Machine-learning estimates, not calculations

formula, theory, remark, work of separation [J/m2]
film of P63/mmc Ti(0001) on Pbcn MgNb2O6(010), surrogate r2SCAN+rVV10, this method failed a lab check: work of separation, 3.18
P4/nmm TaMoN(001) on P-3m1 MgCl2(0001), surrogate r2SCAN+rVV10, this method failed a lab check: work of separation, 0.43
film of P21/c Bi2O3(010) on I41/a BaWO4(101), surrogate r2SCAN+rVV10, -, 0.81
P63/mcm Y5Ge3(10-10) on Pbcn FeAl3Si2(110), surrogate r2SCAN+rVV10, -, 2.47
Pm-3m PrHg(111) on Fm-3m YH2(111), surrogate r2SCAN+rVV10, -, 1.2
film of Pm-3m BaMoO3(111) on Pm-3m TlBr(110), surrogate r2SCAN+rVV10, this method failed a lab check: work of separation, 1.17
film of Im-3m Cr(110) on Fm-3m ErAs(100), surrogate r2SCAN+rVV10, -, 2.35
Pnma IrGe(101) on R-3m Sb2Te3(0001), surrogate r2SCAN+rVV10, this method failed a lab check: work of separation, 1.14
film of I4/mmm TiH2(112) on Pmc21 AlGaN2(100) [wurtzite (11-20)], surrogate r2SCAN+rVV10, this method failed a lab check: work of separation, 2.03
C2 Ni5Ge3(110) on P63/mmc Zr(10-10), surrogate r2SCAN+rVV10, -, 4.26
film of Cmce CoGe2(110) on P63/m Ba4Ta2O9(10-10), surrogate r2SCAN+rVV10, this method failed a lab check: work of separation, 0.9
film of Pm-3n Cr3Si(110) on P4/mcc TaTe4(100), surrogate r2SCAN+rVV10, -, 2.75
film of Fm-3m Th(100) on P4/mmm TiAl(101), surrogate r2SCAN+rVV10, -, 2.66
film of P63/mmc Mg(10-10) on Ibam Ti6Ge5(110), surrogate r2SCAN+rVV10, -, 1.93
Pm-3m HfIr3(110) on P-3m1 SrMg2As2(0001), surrogate r2SCAN+rVV10, this method failed a lab check: work of separation, 2.99
film of C2/c Bi2Ti4O11(20-1) on R-3m YOF(0001), surrogate r2SCAN+rVV10, -, 0.47
film of P63/mmc Mg(0001) on Pm-3m ThRh3(111), surrogate r2SCAN+rVV10, -, 2.65
film of C2 Ni5Ge3(110) on Cmcm InBr(010), surrogate r2SCAN+rVV10, this method failed a lab check: work of separation, 1.14
R-3m KTbS2(10-14) on Fm-3m HgF2(110), surrogate r2SCAN+rVV10, -, 1.35
Ca(001)/B-terminated HfB2(0001) (aluminium diboride type), surrogate r2SCAN+rVV10, "this method has passed no lab check, and failed one on pairs that react", 3.6
film of F-43m InAs(111)A on R-3c AlF3(0001), surrogate r2SCAN+rVV10, -, 0.58
Al3Sc(111)/Na2O(110) (antifluorite type), surrogate r2SCAN+rVV10, this method failed a lab check: a work of adhesion's change between two substrates, 1.33
film of Pnma HfSi(210) on I4/mcm Nb5Si3(100), surrogate r2SCAN+rVV10, -, 3.68
film of R-3c InF3(0001) on F-43m BN(111)B, surrogate r2SCAN+rVV10, -, 1.77
film of Pm-3m TaIr3(100) on I4/m Zr5Te4(110), surrogate r2SCAN+rVV10, -, 2.7
P63/mmc Ru(10-10) on Cmcm Pd3Te2(110), surrogate r2SCAN+rVV10, -, 3.2
Pa-3 MgTe2(100) on Fm-3m Mg2Sn(110), surrogate r2SCAN+rVV10, -, 0.69
film of P63/mmc ZrNi3(0001) on Pm-3m PdCu3(110), surrogate r2SCAN+rVV10, -, 3.56
film of P213 FeSi(110) on Fm-3m Ar(100), surrogate r2SCAN+rVV10, -, 0.18
film of Fm-3m ThN(100) on Pm-3m TbHg(111), surrogate r2SCAN+rVV10, -, 2.01
film of Fm-3m Au(110) on R-3m LaCuO2(01-12), surrogate r2SCAN+rVV10, this method failed a lab check: work of separation, 1.08
V(110)/Y2SiO5(−111) (X2 oxyorthosilicate type), surrogate r2SCAN+rVV10, this method failed a lab check: a work of adhesion's change between two substrates, 1.59